Estimated by a model fitted to DFT

formula	space group	case	theory	remark	result
4H-SiC	P63mc	Ag on C's site next to Al on Si's site	estimated HSE	shallow levels aren't counted	transition level above valence band (+1/0) 0.9 eV
monoclinic HfO2	-	F_i–C_i complex	ML-predicted HSE	shallow levels aren't counted	transition level above valence band (+3/+1) 2.93 eV